Formula; Symmetry; Case; Method; Remark; Result
cubic double perovskite IrO6Sr2Y; -; (100) surface plane; ML-DFT-r2SCAN; -; surface energy 1.2 J/m²
Ni8Si; I4/mmm; (101) surface; ML-r²SCAN+rVV10; -; work function 4.7 eV
BaRa3Ge4Mo4O24; C2/c; -; ML-DFT-r2SCAN; -; hole mass 11 m_e
Mg2S3Zn; Cc; Zn(S) center; ML-DFT-HSE06; further charges may be stable; transition level above valence band (0/-1) 3.6 eV
largely disordered BaPt deposited on HfO2, with 2 O/nm² at the interface; -; -; ML-DFT-r2SCAN; a learned potential made the glass; unrelaxed work of separation 2.6 J/m²
non-crystalline Si0.53B0.47O1.219N0.364; -; -; ML-DFT-r2SCAN; a learned potential made the glass; static dielectric constant 4.2
TiGe2O6; Pnnm; (101) surface; ML-DFT-r2SCAN; -; surface energy 1.0 J/m²
Hf5Si3 on Si(110), with segregated Zn; -; -; ML-DFT-r2SCAN; -; interface energy 0.9 J/m²
non-crystalline 95.3SiO2·4.7La2O3; -; -; ML-r²SCAN+rVV10; a learned potential made the glass; density 2.6 g/cm³
non-crystalline 85.6SiO2·6.1Al2O3·5B2O3·3.3BaO; -; -; ML-r²SCAN+rVV10; a learned potential made the glass; density 2.3 g/cm³
Hf4Nb4Ni5; Pnma; (001) surface; ML-DFT-r2SCAN; -; surface energy 2.3 J/m²
O5PuTl4; I4/m; -; ML-r²SCAN+U; -; predicted band gap 1.2 eV
Cu; -; dilute Nb impurity; ML-DFT-r2SCAN; -; heat of solution from its element 1.3 eV
Ga3Zr on amorphous Al2O3; -; -; ML-DFT-r2SCAN; a learned potential made the glass; unrelaxed work of separation 0.8 J/m²
non-crystalline As25Sb60Te15; -; -; ML-r²SCAN+rVV10; a learned potential made the glass; Young's modulus 30 GPa
Br6Li3Sc; C2; (13-1) surface plane; ML-r²SCAN+rVV10; -; surface energy 0.3 J/m²